Estimates, from a fitted model

For each compound: ML-estimated formation enthalpy per atom [eV/atom]; ML-estimated bulk modulus [gigapascals]; ML-estimated Debye temperature θ_D [K]; ML-estimated volume per atom [Å³]
HClO3 (R-3c), -0.28, 13.1, 238, 12.9
La$_{0.95}$Pr$_{0.05}$H$_{0.92}$Br$_{2}$, -1.92, 31.3, 193, 26
Na2TiPdAu2F14, -2.14, 26.4, 222, 14.0
K$_{3}$AgS$_{2}$, -1.10, 21.3, 195, 32
AlOF, -3.73, 156, 828, 9.6
LiNdF$_{4}$, -4.04, 78, 373, 12.5
IrSn$_{2}$O$_{6}$, -1.55, 209, 467, 11.6
CaIn$_{4}$O$_{7}$ (C2/c, No. 15), -2.15, 149, 391, 13.4
S$_{0.9}$Te$_{0.1}$, -0.02, 11.3, 179, 26
Sr$_{3}$Fe$_{2}$(GeO$_{4}$)$_{3}$, -2.40, 119, 480, 13.1
Ti$_{2}$Ga$_{5}$, -0.42, 106, 418, 16.0
Al17Rh12, -0.95, 171, 461, 14.6
Ta$_{3}$Ag$_{2}$, 0.09, 166, 256, 17.6
Rb$_{5}$Al$_{2}$Sb$_{3}$F$_{20}$, -3.01, 25.9, 240, 16.6
Li$_{15}$P$_{4}$, -0.69, 31.0, 621, 14.7
Co$_{2}$TmAl, -0.44, 131, 377, 15.0
Nd$_{3}$P$_{6}$Pt$_{4}$, -1.16, 141, 284, 18.2
Si$_{0.23}$Ge$_{0.77}$, -0.04, 80, 401, 22
Co$_{2}$B$_{3}$As$_{5}$, -0.19, 149, 497, 13.1
K$_{3}$CoO$_{3}$, -1.51, 37.9, 267, 18.9
Y$_{5}$Ir$_{2}$, -0.64, 69, 201, 26
DySb$_{5}$, -0.42, 48.7, 199, 29
CN$_{2}$ (Pa$\bar{3}$, No. 205), 0.46, 71, 666, 8.9
Nd$_{3}$Al$_{5}$O$_{12}$, -3.62, 177, 631, 11.4
HfCrNCl$_{4}$, -1.65, 30.3, 218, 22
CF$_{2}$ (P$\bar{3}$m1, No. 164), -1.39, 5.4, 180, 13.8
RbAsI$_{4}$, -0.65, 10.7, 110, 42
Ho$_{2}$Pt$_{2}$O$_{7}$, -2.24, 218, 398, 11.9
RbTbTi$_{3}$S$_{8}$, -1.65, 36.0, 267, 23
PrFO, -4.16, 122, 385, 15.2
Co2Sn5 (P63/mmc), -0.11, 104, 301, 19.6
ClEu$_{3}$O$_{4}$ (Cmcm, No. 63), -3.31, 104, 312, 16.2